# Estimates from a network trained on simulations for real and hypothetical materials (not simulated directly)

Formula  Space group  Theory  Predicted VBM–CBM gap [eV]
Cu3Ta4  P6/mmm  ML-r2SCAN meta-GGA  0.00
ZnGeO2  P-3  ML-r2SCAN meta-GGA  1.91